a-SiO2/a-HfO2 heterostructure with a ternary oxide interlayer of 50 cation% Ce and 50 cation% Po
functional: ML-r²SCAN
remark: a learned potential made the glass; this method failed a lab check; the HfO2 is largely crystalline
ΔVth: -0.709 V

amorphous SiO2/HfO2 with an oxide layer of 75% Ti and 25% Ga
functional: ML-r²SCAN
remark: a learned potential made the glass; this method failed a lab check; the HfO2 is largely crystalline
ΔVth: -0.010 V

a-SiO2/a-HfO2 heterostructure with a ternary oxide interlayer of 75 cation% Cs and 25 cation% Ta
functional: ML-r²SCAN
remark: a learned potential made the glass; this method failed a lab check; the HfO2 is largely crystalline
ΔVth: -1.679 V

a-SiO2/a-HfO2 heterostructure with a ternary oxide interlayer of 50 cation% Ge and 50 cation% Nb
functional: ML-r²SCAN
remark: a learned potential made the glass; this method failed a lab check; the HfO2 is largely crystalline
ΔVth: -0.155 V

amorphous SiO2/HfO2 with an oxide layer of 75% U and 25% Pb
functional: ML-r²SCAN
remark: a learned potential made the glass; this method failed a lab check; the HfO2 is largely crystalline
ΔVth: -0.341 V

a-SiO2/a-HfO2 heterostructure with a ternary oxide interlayer of 75 cation% Th and 25 cation% Sr
functional: ML-r²SCAN
remark: a learned potential made the glass; this method failed a lab check; the HfO2 is largely crystalline
ΔVth: -0.614 V

amorphous SiO2/HfO2 with an oxide layer of 50% P and 50% V
functional: ML-r²SCAN
remark: a learned potential made the glass; this method failed a lab check; the HfO2 is largely crystalline
ΔVth: -0.387 V

amorphous SiO2/HfO2 with an oxide layer of 50% Nb and 50% Te
functional: ML-r²SCAN
remark: a learned potential made the glass; this method failed a lab check; the HfO2 is largely crystalline
ΔVth: -0.635 V

amorphous SiO2/HfO2 with a dipole layer of Ag oxide
functional: ML-r²SCAN
remark: a learned potential made the glass; this method failed a lab check; the HfO2 is largely crystalline
ΔVth: -0.945 V

amorphous SiO2/HfO2 with an oxide layer of 50% Ba and 50% Rb
functional: ML-r²SCAN
remark: a learned potential made the glass; this method failed a lab check; the HfO2 is largely crystalline
ΔVth: -1.798 V

amorphous SiO2/HfO2 with an oxide layer of 75% Po and 25% Dy
functional: ML-r²SCAN
remark: a learned potential made the glass; this method failed a lab check; the HfO2 is largely crystalline
ΔVth: -0.785 V

amorphous SiO2/HfO2 stack with an oxide layer whose cations are 50% magnesium and 50% scandium at a combined areal density of 10.9×10¹⁴ cm⁻²
functional: ML-r²SCAN
remark: a learned potential made the glass; this method failed a lab check; the HfO2 is largely crystalline
ΔVth: -0.256 V

a-SiO2/a-HfO2 heterostructure with a ternary oxide interlayer of 75 cation% Sc and 25 cation% Hg
functional: ML-r²SCAN
remark: a learned potential made the glass; this method failed a lab check; the HfO2 is largely crystalline
ΔVth: -0.488 V

a-SiO2/a-HfO2 heterostructure with a ternary oxide interlayer of 75 cation% Te and 25 cation% Zr
functional: ML-r²SCAN
remark: a learned potential made the glass; this method failed a lab check; the HfO2 is largely crystalline
ΔVth: -0.718 V

a-SiO2/a-HfO2 heterostructure with a ternary oxide interlayer of 75 cation% Sn and 25 cation% Pr
functional: ML-r²SCAN
remark: a learned potential made the glass; this method failed a lab check; the HfO2 is largely crystalline
ΔVth: -0.182 V

a-SiO2/a-HfO2 heterostructure with a ternary oxide interlayer of 50 cation% Lu and 50 cation% Sc
functional: ML-r²SCAN
remark: a learned potential made the glass; this method failed a lab check; the HfO2 is largely crystalline
ΔVth: -0.188 V

amorphous SiO2/HfO2 stack with an oxide layer whose cations are 50% germanium and 50% tungsten at a combined areal density of 3.6×10¹⁴ cm⁻²
functional: ML-r²SCAN
remark: a learned potential made the glass; this method failed a lab check; the HfO2 is largely crystalline
ΔVth: -0.198 V

a-SiO2/rubidium oxide/a-HfO2 heterostructure with an interlayer cation sheet density of 10.9×10¹⁴ cm⁻²
functional: ML-r²SCAN
remark: a learned potential made the glass; this method failed a lab check; the HfO2 is largely crystalline
ΔVth: -2.192 V

a-SiO2/a-HfO2 heterostructure with a ternary oxide interlayer of 75 cation% Yb and 25 cation% Sc
functional: ML-r²SCAN
remark: a learned potential made the glass; this method failed a lab check; the HfO2 is largely crystalline
ΔVth: -0.225 V

a-SiO2/a-HfO2 heterostructure with a ternary oxide interlayer of 75 cation% Ba and 25 cation% Tl
functional: ML-r²SCAN
remark: a learned potential made the glass; this method failed a lab check; the HfO2 is largely crystalline
ΔVth: -1.325 V

amorphous SiO2/HfO2 with a dipole layer of Sr oxide
functional: ML-r²SCAN
remark: a learned potential made the glass; this method failed a lab check; the HfO2 is largely crystalline
ΔVth: -1.148 V

a-SiO2/a-HfO2 heterostructure with a ternary oxide interlayer of 75 cation% Ac and 25 cation% Ca
functional: ML-r²SCAN
remark: a learned potential made the glass; this method failed a lab check; the HfO2 is largely crystalline
ΔVth: -0.688 V

amorphous SiO2/HfO2 with an oxide layer of 75% Gd and 25% Mg
functional: ML-r²SCAN
remark: a learned potential made the glass; this method failed a lab check; the HfO2 is largely crystalline
ΔVth: -0.439 V

a-SiO2/a-HfO2 heterostructure with a ternary oxide interlayer of 50 cation% Mo and 50 cation% Yb
functional: ML-r²SCAN
remark: a learned potential made the glass; this method failed a lab check; the HfO2 is largely crystalline
ΔVth: -0.122 V

a-SiO2/a-HfO2 heterostructure with a ternary oxide interlayer of 50 cation% Mg and 50 cation% Yb
functional: ML-r²SCAN
remark: a learned potential made the glass; this method failed a lab check; the HfO2 is largely crystalline
ΔVth: -0.306 V

a-SiO2/a-HfO2 heterostructure with a ternary oxide interlayer of 50 cation% Mg and 50 cation% Sr
functional: ML-r²SCAN
remark: a learned potential made the glass; this method failed a lab check; the HfO2 is largely crystalline
ΔVth: -0.820 V

amorphous SiO2/HfO2 with an oxide layer of 50% Po and 50% Tc
functional: ML-r²SCAN
remark: a learned potential made the glass; this method failed a lab check; the HfO2 is largely crystalline
ΔVth: -0.627 V

a-SiO2/a-HfO2 heterostructure with a ternary oxide interlayer of 75 cation% Rb and 25 cation% Ca
functional: ML-r²SCAN
remark: a learned potential made the glass; this method failed a lab check; the HfO2 is largely crystalline
ΔVth: -1.921 V

amorphous SiO2/HfO2 with an oxide layer of 50% Ge and 50% V
functional: ML-r²SCAN
remark: a learned potential made the glass; this method failed a lab check; the HfO2 is largely crystalline
ΔVth: -0.179 V

a-SiO2/a-HfO2 heterostructure with a ternary oxide interlayer of 50 cation% Al and 50 cation% Lu
functional: ML-r²SCAN
remark: a learned potential made the glass; this method failed a lab check; the HfO2 is largely crystalline
ΔVth: -0.091 V

a-SiO2/a-HfO2 heterostructure with a ternary oxide interlayer of 75 cation% Mo and 25 cation% B
functional: ML-r²SCAN
remark: a learned potential made the glass; this method failed a lab check; the HfO2 is largely crystalline
ΔVth: -0.229 V